crystal; space group; system; method; remark; result
V(110) on SnO2-ended BaSnO3(001) (cubic perovskite structure); -; -; ML-r²SCAN+rVV10; this method failed a lab check; interface separation energy 3.57 J m⁻²
α-Ga(001) deposited on tetragonal HfO2(001); -; -; ML-r²SCAN+rVV10 with HSE06 band edges; this method failed a lab check; Schottky barrier height for electrons 1.43 eV
ordered In0.125Al0.875N; Cm; neutral missing Al atom, Al-rich; ML-DFT-r2SCAN; -; defect formation energy 9.30 eV
C (carbon); P6_3/mmc; single copper impurity atom; ML-r²SCAN+rVV10; -; solution energy E_sol (elemental solute reference) 6.87 eV
In5Al; P-6m2; -; ML-DFT-r2SCAN; -; Drude plasma energy ħΩ_p 9.09 eV
Fr2RbYbBr6; Fm-3m; -; ML-r²SCAN+rVV10; -; hole effective mass 3.4 mₑ
PaAsIr3Se9; P-6; -; ML-DFT-HSE06; -; predicted energy gap 0.05 eV
Ga4Cu3AgSe4O4; P1; -; ML-DFT-HSE06; -; predicted energy gap 1.04 eV
Ga8SbAs7; Pmm2; -; ML-DFT-r2SCAN; -; predicted energy gap 0.53 eV
Rh4Zn; I4/mmm; -; ML-DFT-r2SCAN; -; Drude plasma energy ħΩ_p 5.06 eV
P4/nmm ZrSiSe(001) on Cmcm MgTi2O5(001); -; -; ML-r²SCAN+rVV10 with HSE06 band edges; this method failed a lab check; Schottky barrier height for electrons 2.36 eV
junction between In0.1875Al0.75Ga0.0625N and AlP, coherently strained to (10−10)-oriented ZnO; -; -; ML-HSE06+SOC; this method failed a lab check; electron barrier from In0.1875Al0.75Ga0.0625N into AlP -0.34 eV